Output of a DFT surrogate for known or invented materials.

Crystal & Space group & Case & Functional & Remark & Result \\
\hline
crystalline Ta$_{3}$NbC$_{4}$ electrode on amorphous ZrO$_{2}$, with 7 interfacial O atoms per nm² & - & - & ML-r2SCAN & a learned potential made the glass & unrelaxed work of separation 2.87 J/m² \\
orthorhombic Bi$_{2}$Ca$_{3}$O & Cmcm & - & ML-r2SCAN & - & formation energy -1.67 eV/atom \\
cubic Ni$_{2}$Sb & Fm$\bar{3}$m & (210) facet & ML-RPBE & - & adsorption energy of H by RPBE -0.27 eV \\
rhombohedral bismuth & R$\bar{3}$m & dilute Fe impurity & ML-r²SCAN+rVV10 & - & heat of solution from its element 2.13 eV \\
R3m InGaZnO4(11-20) on P-43m Cu3VS4(100) & - & - & ML-r²SCAN+rVV10 & this method failed a lab check & work of separation 0.93 J/m² \\
monoclinic Au$_{2}$Ag$_{5}$Ba$_{4}$ & P2/m & - & ML-r2SCAN & - & resistivity at 300 K 35.8 μΩ cm \\
tetragonal magnesium & I4/mmm & dilute Co impurity & ML-r2SCAN & - & heat of solution from its element 0.78 eV \\
cubic CaS (100)/L12 NbIr$_{3}$ (100) interface, fit 3 & - & - & ML-r²SCAN+rVV10 & this method failed a lab check & work of separation 2.03 J/m² \\